Predictions of a model fitted to DFT for real and hypothetical materials (not simulated directly).

ML-r²SCAN run on Ta3Ca on amorphous ZrO2 (remark: a learned potential made the glass) finished: work of separation W_sep without relaxation = 3.0 J/m^2
ML-r²SCAN run on film of MgRh on a-Al2O3 (remark: a learned potential made the glass) finished: work of separation W_sep without relaxation = 1.9 J/m^2
ML-r²SCAN run on film of WZr on a-HfO2 (remark: a learned potential made the glass) finished: work of separation W_sep without relaxation = 3.3 J/m^2
ML-r²SCAN run on film of Os3Lu on a-Al2O3, with 2 O/nm² at the interface (remark: a learned potential made the glass) finished: work of separation W_sep without relaxation = 2.9 J/m^2